Q: What does ML-r2SCAN+rVV10 with HSE06 band edges give for P2/c GdTaO4(001) on Fm-3m CaF2(110) (remark: 4f levels left out)?
A: The band offset VBM(GdTaO4) − VBM(CaF2) is 2.09 eV.

Task: estimate the ML-r²SCAN result for TiCu2Al on InAlP2(001).
Answer: γ_int 0.58 J m⁻²

Task: estimate the ML-r²SCAN result for amorphous Si35Sn31Zr22In12 oxide (remark: a learned potential made the glass).
Answer: static relative permittivity εr 11.4

Q: What does ML-r2SCAN with HSE06 band edges give for an iron substitutional on sodium (FeNa) in B5NaO9Pb in P21/c, monoclinic (remark: further charges may be stable)?
A: The ε(+/0) − Ev is 4.29 eV.

Q: What does ML-RPBE give for AgCuGa2O4(10-10) in P-6m2, hexagonal?
A: The ΔE_O (RPBE) is 2.89 eV.

Task: estimate the ML-r2SCAN+rVV10 result for half-Heusler TaRuSb (100)/t-HfO2 (001) (remark: this method failed a lab check).
Answer: work of separation W_sep 1.54 J m⁻²

Q: What does ML-r²SCAN give for C2Fe2ScZn in P63/mmc, hexagonal?
A: The bulk modulus K is 146 GPa.

Q: What does an ML model of a dielectric-dependent hybrid + spin-orbit coupling give for the PbTi0.75Hf0.25O3/Ag0.5Na0.5SbO3 heterojunction, coherently strained to (001)-oriented BiAlO3 (remark: this method failed a lab check)?
A: The band offset CBM(Na0.5Ag0.5SbO3) − CBM(PbHf0.25Ti0.75O3) is -1.34 eV.

Task: estimate the ML-r²SCAN result for Al3Mn on amorphous HfO2 with 7 O/nm² between them (remark: a learned potential made the glass; this method failed a lab check).
Answer: gate electrode EWF 3.51 eV

Task: estimate the ML-r²SCAN result for a neutral arsenic vacancy defect (VAs) in AgAsCa in P-62m, hexagonal (under arsenic-rich conditions).
Answer: energy of formation 2.64 eV

Task: estimate the ML-HSE result for BiRh2Sn2 in P4/nmm, tetragonal.
Answer: predicted energy gap 0.00 eV

Q: What does ML-r²SCAN give for AlCaO4Rh in Imma, orthorhombic (remark: without LO-TO splitting)?
A: The ω_max(Γ) is 700 cm⁻¹.